Estimated by a model fitted to DFT

compound & system & functional & result \\
\hline
zinc-blende InP & nearest-neighbor pair of a N atom at an interstitial site and Sn substituting for In & ML-predicted HSE06 & reaction energy gain for Sn_In(+1) + N_i(+1) → Sn_In–N_i(+2) -0.22 eV \\
wurtzite ZnO & Cr_i-H_i pair & ML-HSE06 & binding energy at E_F = the valence band's top -1.21 eV \\
alpha-BeO & B on Be's site next to Ge on Be's site & ML-predicted HSE06 & fixed-charge binding energy for B_Be(+1) + Ge_Be(+2) → B_Be–Ge_Be(+3) -1.32 eV \\
cuprite Cu2O & Cu vacancy beside Sn on the Cu site & estimated HSE06 & complex binding energy with E_F at mid-gap 0.82 eV \\
baddeleyite-type HfO2 & Fe on Hf's site next to N on O's site & surrogate HSE06 & complex binding energy, Fe_Hf(-1) + N_O(+2) → Fe_Hf–N_O(+1) 1.47 eV \\
rock-salt MgO & boron at a magnesium site paired with strontium in place of one magnesium atom & ML-estimated HSE06 & pair binding energy at total charge 0 0.52 eV \\
rhombohedral LaAlO3 & V_O defect as a nearest neighbour of C substituting for La & ML-predicted HSE06 & energy released by the reaction C_La(-2) + v_O(0) → C_La–v_O(-2) 1.46 eV \\
rutile TiO2 & Fe occupying one Ti site directly beside a single K interstitial & surrogate HSE06 & binding energy for Fe_Ti(-1) + K_i(+1) → Fe_Ti–K_i(0) 0.2 eV \\